Machine-learning estimates, not calculations

Q: What does surrogate r2SCAN+rVV10 give for the cubic K₂PdCl₆ (100)/tetragonal HgCdTe₂ (001) [zincblende (100)] interface?
A: The interface separation energy is 0.24 J/m^2.

Task: estimate the surrogate r2SCAN+rVV10 result for P-3m1 Ta2C(0001) on R-3m Ba3Nb2O8(01-12) (remark: this method failed a lab check: work of separation).
Answer: interface separation energy 1.08 J/m^2